These calculated values have been blurred a little, so none is exact

crystal, space group, system, theory, result
ordered Hf0.5Zr0.5O2, "Pc, monoclinic", "complex of a native oxygen interstitial and a hydrogen interstitial, long-range-ordered alloy", approximate HSE, binding energy (positive if they attract) (H_i(+1) + O_i(0) → H_i–O_i(+1)) -0.42 eV
cubic GaAs, -, complex of oxygen incorporated on the arsenic sublattice and indium incorporated on the gallium sublattice, approximate HSE, binding energy (positive if they attract) (In_Ga(0) + O_As(+1) → In_Ga–O_As(+1)) -0.14 eV